Estimated by a model fitted to DFT

## hexagonal La2O3, nearest-neighbor pair of substitutional In on the La sublattice and Ba at a La site
surrogate HSE06 results
remark: shallow levels aren't counted
-1/-3 level, VBM-referenced: 4.8 eV

## β-Si3N4, Ge occupying one Si site and K at an interstitial site side by side
ML-estimated HSE06 results
remark: shallow levels aren't counted
E(+1/-1) − E_VBM: 3.79 eV

## C (space group Fd-3m), As_C-N_i complex
ML-HSE06 results
remark: shallow levels aren't counted
transition level above valence band (+2/+1): 0.45 eV

## 4H-SiC, Ba atom occupying a Si site paired with F on the C site
ML-estimated HSE06 results
remark: shallow levels aren't counted
transition level above valence band (+2/+1): 0.43 eV

## baddeleyite (ZrO2), nearest-neighbor pair of Y replacing a Zr atom and W at a Zr site
ML-estimated HSE06 results
charge-conserving binding energy for W_Zr(-1) + Y_Zr(-1) → W_Zr–Y_Zr(-2): -0.12 eV

## wurtzite ZnO (space group P63mc), 1NN complex of substitutional Cu on the Zn site with the Cu_Zn substitutional defect
estimated HSE06 results
reaction energy gain for Cu_Zn(0) + Cu_Zn(0) + e⁻ → Cu_Zn–Cu_Zn(-1): 0.22 eV

## silicon, interstitial Cr paired with As occupying one Si site at nearest-neighbour distance
surrogate HSE06 results
remark: shallow levels aren't counted
(+2/+1) level measured from the valence band maximum: 0.61 eV

## cubic GaSb, substitutional F on the Sb sublattice paired with an In atom occupying a Ga site
ML-estimated HSE06 results
defect-pair binding energy for F_Sb(+1) + In_Ga(0) → F_Sb–In_Ga(+1): 0.49 eV

## hafnon, HfSiO4, nearest-neighbor pair of zirconium replacing a hafnium atom and germanium on the hafnium site
ML-predicted HSE06 results
binding energy (positive if they attract) (Ge_Hf(0) + Zr_Hf(0) → Ge_Hf–Zr_Hf(0)): -0.02 eV

## monoclinic HfO2, substitutional Al on the Hf sublattice next to a N atom at an interstitial site
surrogate HSE06 results
fixed-charge binding energy (q = -2): 0.33 eV

## C-type scandium oxide, defect pair of an interstitial vanadium atom and a Zn atom occupying a Sc lattice site
ML-HSE06 hybrid DFT results
E_bind for (Zn_Sc-vanadium_i) (q = -1) from Zn_Sc (q = -1) + vanadium_i (q = 0) (positive if bound): 0.78 eV

## bixbyite Y2O3, first-neighbour pair formed by Ta at a site normally held by Y and a single Mg atom replacing Y
ML-HSE06 results
fixed-charge binding energy (q = -2): -0.02 eV

## zircon-type ZrSiO4, Sr in place of one Zr atom next to a Te atom occupying an O site
ML-predicted HSE06 results
fixed-charge binding energy for Sr_Zr(0) + Te_O(+2) → Sr_Zr–Te_O(+2): 3.13 eV

## cubic BAs, Si on the As site paired with Ta substituting for B
ML-HSE06 results
remark: shallow levels aren't counted
transition level above valence band (0/-1): 1.8 eV

## CaF2 (space group Fm-3m), N migration by the vacancy mechanism, fluorite-type, on F's site, paired with a vacancy of F, charge +1
ML-estimated r2SCAN results
migration barrier: 1.24 eV

## wurtzite GaN, Ca on Ga's site next to Sc on Ga's site
estimated HSE06 results
equilibrium binding energy at mid-gap: 0 eV